Q: What does an ML model of a learned potential give for amorphous Ta51Al41Mg8 oxide?
A: The density ρ is 5.59 g/cm^3.

Q: What does ML-r²SCAN+U give for Tl₂CuCoCl₆ (thallium copper cobalt chloride) [C2/m]?
A: The hole mass is 1.26 m₀.

Q: What does ML-r2SCAN give for a-Co–Ta–Zr (64 at.% Co, 22 at.% Ta and 14 at.% Zr) (remark: a learned potential made the glass)?
A: The density ρ is 10.87 g/cm^3.

Q: What does ML-HSE06 give for fluorine incorporated on the oxygen sublattice in CdV₂O₆ (cadmium vanadium oxide) [C2/m] (remark: further charges may be stable)?
A: The (+/0) level relative to the valence band maximum is 1.99 eV.